Estimates, from a fitted model

For each compound: ML-estimated elastic constant C11 [GPa]; ML-estimated thermal conductivity [W/(m K)]
Ta0.4Hf0.6Si0.97 (space group Fm-3m) = 307 17
HfC0.8439Sb0.0261 = 441 26
Tl2CdCl4 = 31.3 0.48
TlNi2.99Pd0.01 = 189 10
cuprous fluoride = 76 2.3
Mo3Sb4.73Te2.27 = 175 4.0
KBaF3 = 77 2.4
sodium hexafluorohafnate(IV) = 86 2.6
RbCdI3 = 25.2 0.37
Cs1.61Rb0.39 = 3.55 18
potassium lutetium tetrafluoride = 106 3.0
Ni0.9977Ge0.0023 (space group Fm-3m) = 256 170
Ce3Fe4O12 = 272 5.0
Zr0.59Mo0.41 = 196 15
lithium chlorate = 52 1.7
Nb0.98Ti0.02Si2 = 374 25
SnHfPt6 = 323 10
Ti0.91V0.09 = 150 11
Y3Sn = 94 5.6
HoSiB2Ni2 = 286 21
Na2AlF5 = 80 3.5
Re3Sb7 = 211 5.6
In0.98Mg0.01Ca0.01I0.02C0.98O3 = 186 3.5
NiIF = 91 3.6
NNb8 = 284 17
LiBi0.01I0.99O3 = 79 1.1
GeMn0.12Nb0.88O3 = 148 2.5
Fe0.21Co0.79 = 225 100
Cu2.9Fe0.1Au = 184 100
Mo3Sb6.8Al0.2 = 179 4.2
Co0.72Lu0.28N = 340 16
Fe2Mg3C3O12 = 253 6.1